| crystal | space group | case | method | remark | result |
|---|---|---|---|---|---|
| AA-stacked graphite (carbon) | - | single gallium impurity atom | ML-r2SCAN | - | solution enthalpy referenced to the pure solute element 6.90 eV |
| ZnGeO3 | R3c | P on O's site, in the growth that favours it most | ML-r²SCAN with HSE06 band edges | further charges may be stable | ΔHf (EF = E_VBM + Eg/2) 3.80 eV |
| Bi3AlO6 | Cmc21 | Bi migration by the vacancy mechanism, charge: 3, path: the easiest | ML-r²SCAN on a learned potential's paths | - | migration barrier 1.60 eV |
| CsNa9SnSb4 | I-43m | Mg on Na's site, in the growth that favours it most | ML-r²SCAN+rVV10 with HSE06 band edges | further charges may be stable | ΔHf (EF = E_VBM + Eg/2) 0.44 eV |
| Sn₃NbOF₁₁ | P1 | - | ML-r²SCAN+U | - | effective mass of electrons 8.5 m_e |
| C₆H₁₂N₂O₂S | P1̄ | - | ML-r²SCAN+rVV10 | - | hole effective mass 8.0 m_e |
| Ag₃Ni₃PtO₈ | C2/m | - | ML-r²SCAN+U | - | shear elastic modulus 29.0 GPa |
| crocoite (lead chromate) | - | - | ML-r2SCAN | - | effective mass of electrons 2.8 m_e |
| MgMnNb2Mo2O12 | Cc | - | ML-r²SCAN+U | - | estimated E_gap 1.38 eV |
| ScVWO₇ | R3̄m | - | ML-r²SCAN+rVV10 | - | bulk elastic modulus 55 GPa |
| amorphous Al77Ba19Si4 oxide | - | - | ML-r2SCAN | a learned potential made the glass | static dielectric constant 9.3 |
| SrTiO₃ (STO) | Amm2 | (001) slab | ML-r2SCAN | - | E_vac − E_VBM 5.10 eV |